Neither calculated nor measured, every value below is a machine-learned model's estimate of what the named method would find. Some random noise has been added.

We consider one Ni atom in an interstitial position at the buried interface of ScSi-covered SiGe(001) (remark: an idealized interface), for which the estimated r2SCAN energy of segregation (dopant at the optimal interface site minus dopant in the semiconductor) is about -1.71 eV.
With estimated r2SCAN, the best-site segregation energy (interface minus semiconductor interior) for the F_i defect at an interface site in the VIr/SiGe(001) stack (remark: an idealized interface) is about -0.5 eV.
Estimated r2SCAN predicts the interfacial dopant segregation energy for an interface between TaB2 and Si(111) containing one Sb atom in place of a host Si atom (remark: an idealized interface) to be -0.83 eV.
For a system consisting of the TiSi/SiGe(001) heterointerface hosting Ga on a host lattice site (remark: an idealized interface), the estimated r2SCAN segregation energy is -0.6 eV.
Applied to Se on a host lattice site in the interfacial region of Re (hcp)/Si(111) (remark: an idealized interface), estimated r2SCAN gives the minimum segregation energy (interface minus semiconductor interior, at the most favourable site) as -1.91 eV.
This section concerns amorphous Al2O3 on Si(001) with an interstitial Ta atom at the interface (remark: an idealized interface; a learned potential made the glass), whose segregation energy per atom (most stable interface position minus a position inside the semiconductor) in estimated r2SCAN is -0.3 eV.
The table lists the estimated r2SCAN minimum segregation energy (interface minus semiconductor interior, at the most favourable site) for an interstitial O atom at the interface of ScSi (CrB type) on Si(111) (remark: an idealized interface) as -1.6 eV.
Property: interfacial segregation energy (energy at the preferred interface site, taking the semiconductor interior as zero); system: an interstitial S atom at the Si(111) face beneath a layer of WGe2 (remark: an idealized interface); estimated r2SCAN value: -2.72 eV.
The estimated r2SCAN prediction for the solute segregation energy (energy with the dopant at its preferred interface site less that with it in the semiconductor) of an interstitial B atom at the boundary between Si(111) and a film of Pd2Ge (remark: an idealized interface) is -2.9 eV.
Estimated r2SCAN | the F interstitial sitting between the Rh2Ge (Co2Si type) film and the Si(001) surface (remark: an idealized interface) | segregation energy per dopant atom | about -1.4 eV
The interfacial dopant segregation energy for the HfSi/Ge(110) heterointerface hosting substitutional As (remark: an idealized interface), according to estimated r2SCAN, is -1.31 eV.
In the case of Yb on SiGe(001) with the In_Si substitutional defect at the interface (remark: an idealized interface), the segregation energy (negative when the best interface site is more stable than a site inside the semiconductor) from estimated r2SCAN is -1.7 eV.
Property: interface segregation energy; system: C at an interstitial site where Ti2Cu3 (relaxed from COD 1525232) meets Si(001) (remark: an idealized interface); estimated r2SCAN value: -3.9 eV.
